(0 1 0)-oriented BaMoOF₄ surface (Fdd2, orthorhombic), from the bulk band edges; ML-DFT-HSE06; ionization potential: 5.76 eV
P4/nmm Bi₂OS₂ (001) on top of P6₃/mmc BaAgSb (0001); ML-r2SCAN+rVV10 with HSE06 band edges; VBO (Bi₂OS₂ relative to BaAgSb): -1.84 eV
PbSc₂S₄ (Cmcm, orthorhombic); ML-r2SCAN+rVV10; isotopically pure average lattice thermal conductivity at room temperature (r2SCAN, BTE): 1.65 W/m·K
HfNbMnRh (P4mm, tetragonal); ML-DFT-r2SCAN; plasma energy ħω_p: 4.05 eV
CaSnO₃/Ba₀.₅Pb₀.₅Hf₀.₅Ti₀.₅O₃ heterojunction on LaScO₃(001); an ML model of a dielectric-dependent hybrid + spin-orbit coupling (remark: this method failed a lab check); VBO (CaSnO₃ relative to Ba₀.₅Pb₀.₅Hf₀.₅Ti₀.₅O₃): -1.31 eV
CoZnTi(PO₄)₃ (R3c, rhombohedral), pair of Co_Ti and Ti_Co antisite defects, charge: 0; ML-DFT-r2SCAN; antisite pair formation energy (nearby sites): 0.86 eV
InHfNbO₆ (Cmm2, orthorhombic), T = 300 K; ML-r2SCAN+U; κ_L (isotopically pure): 8.9 W/m·K
Mg₄Pd₂Al (Fdd2, orthorhombic); ML-DFT-r2SCAN; E_f: -0.47 eV atom⁻¹
Mg₅Se₄I (R3̄m, rhombohedral); ML-r2SCAN+rVV10, from the Fermi surface; mean plasma frequency: 2.87 eV
Rh2Ge on AlGaN2(10-10); ML-DFT-r2SCAN; interface energy: 1.93 J m-2
Sr₇GdAgSn₄S₁₇ (P1̄, triclinic); ML-DFT-r2SCAN; static dielectric constant ε_0: 14.1
Mn3FeTe16As4 (P-1); ML-DFT-HSE06; estimated bandgap: 0.00 eV
MgPtUO6 (P-31c); ML-DFT-r2SCAN; effective mass of a hole (m*_h): 2.89 m_0
AgGe₃O₂N₄H₃ (P1̄, triclinic); ML-r2SCAN and r2SCAN+rVV10; ε_inf: 3.78
P6₃/mmc Ta₄AlC₃ (0001) on P2₁2₁2₁ BaGeO₃ (001); ML-r2SCAN+rVV10 with HSE06 band edges (remark: this method failed a lab check); Schottky barrier Φ_n: 0.31 eV
AlAs0.8125Sb0.1875/In0.5Ga0.5P on ZnSe(001); ML-HSE06 + spin-orbit coupling (remark: this method failed a lab check); VBO (AlAs₀.₈₁₂₅Sb₀.₁₈₇₅ relative to In₀.₅Ga₀.₅P): 0.34 eV